Estimated by a model fitted to DFT

compound  theory  remark  result
Pm-3n Nb3Ge(100) on Pm-3m VIr3(110)  estimated r2SCAN+rVV10  -  work of interfacial separation 5.87 J m⁻²
P6_3/mmc AuSn(10-11)/P4/nmm indium bismuthide (001) junction  estimated r2SCAN+rVV10  -  work of interfacial separation 0.84 J m⁻²
cerium(111) bonded to Al-terminated titanium aluminum carbide 312 (0001)  estimated r2SCAN+rVV10  this method has passed no lab check, and failed one on pairs that react  work of separation (WoS) 2.69 J m⁻²
ruthenium aluminide (110) bonded to Zr-terminated zirconium diboride (0001)  estimated r2SCAN+rVV10  this method has passed no lab check, and failed one on pairs that react  work of separation (WoS) 4.71 J m⁻²
Fm-3m cobalt disilicide (111)/Im-3m vanadium(110) junction  estimated r2SCAN+rVV10  -  work of interfacial separation 4.46 J m⁻²
Pm-3m PrCd(100)/I4/mcm Cr5B3(112) junction  estimated r2SCAN+rVV10  -  work of interfacial separation 3.59 J m⁻²
P6_3/mmc palladium monotelluride (10-10)/Pbam lead zirconate (100) junction  estimated r2SCAN+rVV10  this method failed a lab check: work of separation  work of interfacial separation 0.45 J m⁻²
R-3c indium fluoride (01-12)/I-42d copper gallium sulfide (110) junction  estimated r2SCAN+rVV10  -  work of interfacial separation 0.69 J m⁻²
I4/m Hf5Te4(110)/Pnma rubidium tetrachlorozincate (010) junction  estimated r2SCAN+rVV10  this method failed a lab check: work of separation  work of interfacial separation 0.45 J m⁻²
Im-3m tungsten(110)/Fd-3m LuIr2(111) junction  estimated r2SCAN+rVV10  -  work of interfacial separation 5.42 J m⁻²
Pm-3m scandium trialuminide (111)/R-3 La4Ti3O12(0001) junction  estimated r2SCAN+rVV10  this method failed a lab check: work of separation  work of interfacial separation 1.74 J m⁻²
Pm-3m Ti3AlN(111)/Fm-3m nickel disilicide (111) junction  estimated r2SCAN+rVV10  -  work of interfacial separation 3.36 J m⁻²
Pbcn calcium metaniobate (010)/Cmc2_1 Zn2PN3(100) junction  estimated r2SCAN+rVV10  -  work of interfacial separation 1.58 J m⁻²
R-3c LaCuO3(01-12)/Pa-3 platinum diarsenide (100) junction  estimated r2SCAN+rVV10  this method failed a lab check: work of separation  work of interfacial separation 2.19 J m⁻²
Fm-3m ScSb(100) on P42/ncm AuI(001)  estimated r2SCAN+rVV10  this method failed a lab check: work of separation  work of interfacial separation 0.37 J m⁻²
P6_3/mmc AuSn(0001)/C2/m niobium ditelluride (20-1) junction  estimated r2SCAN+rVV10  -  work of interfacial separation 0.9 J m⁻²
Pm-3m LuMg(111)/R-3m boron subarsenide (0001) junction  estimated r2SCAN+rVV10  this method failed a lab check: work of separation  work of interfacial separation 3.43 J m⁻²
I4/m Zr5Te4(110)/Fm-3m sodium hydride (100) junction  estimated r2SCAN+rVV10  this method failed a lab check: work of separation  work of interfacial separation 0.6 J m⁻²
bismuth(0001) bonded to hafnium monosilicide (111)  estimated r2SCAN+rVV10  this method has passed no lab check, and failed one on pairs that react  work of separation (WoS) 0.91 J m⁻²
I4_1/amd calcium chromate (100)/P-3m1 tin disulfide (0001) junction  estimated r2SCAN+rVV10  -  work of interfacial separation 0.27 J m⁻²
P4mm lead titanate (100)/P6_3mc zinc sulfide (10-10) [4H polytype] junction  estimated r2SCAN+rVV10  -  work of interfacial separation 0.84 J m⁻²
I4/mmm protactinium(101)/P4_2/mcm silver hexafluorotantalate (001) junction  estimated r2SCAN+rVV10  this method failed a lab check: work of separation  work of interfacial separation 1.79 J m⁻²
I4/mmm Cs2HgO2(001)/Fm-3m sodium iodide (100) junction  estimated r2SCAN+rVV10  -  work of interfacial separation 0.22 J m⁻²
Pm-3m LiTl(100) on P21/c Ag2SiS3(001)  estimated r2SCAN+rVV10  this method failed a lab check: work of separation  work of interfacial separation 1.14 J m⁻²
Fd-3m LaRu2(110)/P2_1/c barium orthotitanate (10-1) junction  estimated r2SCAN+rVV10  this method failed a lab check: work of separation  work of interfacial separation 1.56 J m⁻²
P2_1 HZO(102) [ferroelectric hafnia (210)]/Pnma tin selenide (100) junction  estimated r2SCAN+rVV10  -  work of interfacial separation 0.66 J m⁻²
P-3m1 magnesium antimonide (0001)/R-3m Ba2NF(10-14) junction  estimated r2SCAN+rVV10  -  work of interfacial separation 1.25 J m⁻²
P4/mmm iron platinum (001)/P2_1/m zirconium triselenide (001) junction  estimated r2SCAN+rVV10  this method failed a lab check: work of separation  work of interfacial separation 2.04 J m⁻²
P6_222 tantalum digermanide (0001)/Cmcm titanium disilicide (010) junction  estimated r2SCAN+rVV10  -  work of interfacial separation 3.45 J m⁻²
Fm-3m potassium iodide (100)/R-3c indium fluoride (10-14) junction  estimated r2SCAN+rVV10  -  work of interfacial separation 0.71 J m⁻²
P4/nmm LaSF(101) on Im-3 IrP3(100)  estimated r2SCAN+rVV10  -  work of interfacial separation 1.23 J m⁻²
Fm-3m niobium nitride (100)/R-3m sodium yttrium sulfide (10-11) junction  estimated r2SCAN+rVV10  this method failed a lab check: work of separation  work of interfacial separation 0.61 J m⁻²